Calculated results with some random noise added

Within approximate HSE06, the Zr_Si substitutional defect with the F_i defect as its nearest neighbour in α-quartz SiO2 in P3221 (remark: Zr_Si–F_i can rearrange into a lower defect; F_i can rearrange into a lower defect) is found to have a binding energy (Fermi level at mid-gap) of 0.87 eV. Within approximate HSE06, Ba on the Hf site next to Sc replacing a Hf atom in monoclinic HfO2 in P21/c (remark: the host may rearrange around Ba_Hf–Sc_Hf(-1); the host may rearrange around Ba_Hf(0)) is found to have a binding energy (positive if they attract) (Ba_Hf(0) + Sc_Hf(-1) → Ba_Hf–Sc_Hf(-1)) of 0.62 eV. The Sc-on-Hf substitution immediately neighbouring Y substituting for Hf in Hf0.5Zr0.5O2 in hafnia's polar orthorhombic form, with Hf and Zr in alternate (001) planes was studied in approximate HSE06, where its neutral-state association energy equals 0.5 eV. Within approximate HSE06, a Ga atom occupying a Zr site paired with Nb replacing a Zr atom in m-ZrO2 is found to have a charge-conserving binding energy for Ga_Zr(0) + Nb_Zr(+1) → Ga_Zr–Nb_Zr(+1) of 0.27 eV. The Ga-on-Al substitution with Zn on the Al sublattice as its nearest neighbour in α-Al2O3 was studied in approximate HSE06, where its neutral-state association energy equals 0.19 eV. Within approximate HSE06, the nearest-neighbour configuration of a vacancy left by a missing Si atom and P at a site normally held by Si in 3C-SiC in F-43m (remark: P_Si–v_Si(+1) can rearrange into a lower defect; P_Si–v_Si can rearrange into a lower defect) is found to have a ε(+1/0) measured down from the conduction band edge of 1.04 eV.